Surrogate-model predictions

tetragonal TaO₂ (101)/cubic Na (111) junction
functional: estimated r2SCAN+rVV10
work of separation: 0.9 J/m²

Pm-3m HfRu(111) on Fm-3m Fe3Si(111)
functional: estimated r2SCAN+rVV10
work of separation: 4.42 J/m²

hexagonal Nb₅N₆ (101̄2)/tetragonal KAgO (110) junction
functional: estimated r2SCAN+rVV10
remark: this method failed a lab check: work of separation
work of separation: 1.44 J/m²

cubic Ir (110)/cubic NbIr₃ (100) junction
functional: estimated r2SCAN+rVV10
work of separation: 5.94 J/m²

tetragonal TiH₂ (101)/cubic Ba₃SnO (100) junction
functional: estimated r2SCAN+rVV10
work of separation: 1.15 J/m²

hexagonal TaGe₂ (0001)/rhombohedral Bi₂Se₃ (0001) junction
functional: estimated r2SCAN+rVV10
remark: this method failed a lab check: work of separation
work of separation: 0.94 J/m²

cubic HfRu (110)/hexagonal TaSi₂ (101̄0) junction
functional: estimated r2SCAN+rVV10
work of separation: 4.54 J/m²

Zr (0001) deposited on B-type pentoxide-structured Nb₂O₅ (100)
functional: estimated r2SCAN+rVV10
remark: this method failed a lab check: a work of adhesion's change between two substrates
work of separation: 4.26 J/m²

orthorhombic YGe (010)/orthorhombic Sb₂S₃ (100) junction
functional: estimated r2SCAN+rVV10
remark: this method failed a lab check: work of separation
work of separation: 1.4 J/m²

Fm-3m Rb2PtCl6(111) on R-3m RbSmO2(0001)
functional: estimated r2SCAN+rVV10
work of separation: 0.52 J/m²

cubic V (100)/tetragonal Ni₂B (110) junction
functional: estimated r2SCAN+rVV10
work of separation: 4.94 J/m²

Li (110) deposited on scheelite-structured CaMoO₄ (001)
functional: estimated r2SCAN+rVV10
remark: this method failed a lab check: a work of adhesion's change between two substrates
work of separation: 1.21 J/m²

orthorhombic BiGaO₃ (001)/orthorhombic LaGaO₃ (100) junction
functional: estimated r2SCAN+rVV10
work of separation: 1.6 J/m²

tetragonal Gd₂BiO₂ (001)/orthorhombic CaSnO₃ (010) junction
functional: estimated r2SCAN+rVV10
remark: this method failed a lab check: work of separation
work of separation: 3.31 J/m²

R-3m PdCoO2(0001) on Fm-3m Ag(110)
functional: estimated r2SCAN+rVV10
work of separation: 2.87 J/m²

cubic TaC (100)/hexagonal YCu₅ (101̄0) junction
functional: estimated r2SCAN+rVV10
work of separation: 2.63 J/m²